Within ML-r2SCAN on a learned potential's paths, Al migration by the vacancy mechanism in HfAl3 (Pm-3m) (path: the easiest) is found to have a migration barrier of 0.9 eV.
Be6GeO8 (P-42m) was studied in ML-r2SCAN, quasi-harmonic to first order, where its mean linear thermal expansion at 300 K by r2SCAN equals 5 10⁻⁶/K.
Within ML-r2SCAN, the interface between VTa and a-ZrO2 (remark: a learned potential made the glass) is found to have a unrelaxed work of separation of 3.9 J/m².
Within ML-r2SCAN, H2Yb2B2TeO10 (P21/c) (remark: without LO-TO splitting) is found to have a highest zone-center phonon of 3541 cm-1.
Within ML-HSE06, an Er_Hg center in Hg2CdZnS4 (I-42m, tetragonal) (remark: further charges may be stable; 4f levels left out) is found to have a transition level above valence band (+1/0) of 1.4 eV.
Within ML-r2SCAN, Fe5MoPt4Rh16 (P4/mmm, tetragonal) is found to have a predicted band gap of 0.0 eV.
Within ML-r2SCAN+rVV10 with HSE06 band edges, InGaP2 (100) [P-4m2] [zincblende (110)] grown on Cu2ZnSnSe4 (100) [I-4] is found to have a valence offset (film less substrate) of -0.2 eV.
Within ML-r2SCAN with HSE06 band edges, ZrGa2 on a H-terminated diamond (001) substrate (remark: this method failed a lab check) is found to have an electron barrier of 4.8 eV.
a (10-11)-oriented MoFe2 surface (P63/mmc, hexagonal) was studied in ML-r2SCAN, where its work function equals 4.2 eV.
Within ML-r2SCAN+U, VCr2Cu3O12 (Pmc21, orthorhombic) is found to have a bulk modulus of 45 GPa.
P-43m Cu3NbS4(100) on Pnma SrCaSn(100) was studied in ML-r2SCAN+rVV10 (remark: this method failed a lab check), where its work of separation equals 1.3 J/m².
An O_i center in Ca2In2O5 (C2/m, monoclinic) was studied in ML-r2SCAN with HSE06 band edges (remark: further charges may be stable), where its transition level above valence band (+1/0) equals 0.7 eV.
the AlGaAs2/a-La0.9Zn0.1O1.45 interface was studied in ML-r2SCAN with hybrid band edges (remark: a learned potential made the glass; this method failed a lab check), where its electron barrier equals 1.2 eV.
Within ML-r2SCAN, the interface between crystalline HfCoN2 and a-Al2O3 (remark: a learned potential made the glass) is found to have a unrelaxed work of separation of 1.8 J/m².
DyNi4Si (Cmmm, orthorhombic) was studied in ML-r2SCAN, where its bulk modulus equals 172 GPa.
Within ML-r2SCAN+rVV10, the interface between Bi (0001) and Pd2Si (11−21) (remark: this method failed a lab check) is found to have a work of separation of 1.1 J/m².